Estimated by a model fitted to DFT

estimated r2SCAN+rVV10 run on ZnTe(110) on top of Gd2Sn2O7(110) finished: work of separation = 0.4 J m-2
estimated r2SCAN+rVV10 run on Ni3C(11-23) on top of Nb2C(100) finished: work of separation = 4 J m-2
estimated r2SCAN+rVV10 run on Cu3Al(001) on top of LaCu2(0001) finished: work of separation = 2.8 J m-2
estimated r2SCAN+rVV10 run on Mo2C(111) on top of NbPd3(101) finished: work of separation = 4.9 J m-2
estimated r2SCAN+rVV10 run on TiGa3(001) on top of NbIr(100) finished: work of separation = 4.4 J m-2
estimated r2SCAN+rVV10 run on RhTe(10-10) on top of ZrTe3(10-1) finished: work of separation = 0.6 J m-2
estimated r2SCAN+rVV10 run on ThTe(111) on top of Ti(10-11) finished: work of separation = 2.6 J m-2
estimated r2SCAN+rVV10 run on HfMo2(110) on top of Ir3Si(001) finished: work of separation = 6 J m-2
estimated r2SCAN+rVV10 run on LuMg(100) on top of NbB2(0001) finished: work of separation = 4.7 J m-2
estimated r2SCAN+rVV10 run on VRh3(100) on top of La2O2Te(102) (remark: this method failed a lab check: work of separation) finished: work of separation = 1.4 J m-2
estimated r2SCAN+rVV10 run on DyH2(111) on top of TaSb2(10-1) finished: work of separation = 1.4 J m-2
estimated r2SCAN+rVV10 run on ThRh3(111) on top of BaMg2Bi2(0001) (remark: this method failed a lab check: work of separation) finished: work of separation = 2 J m-2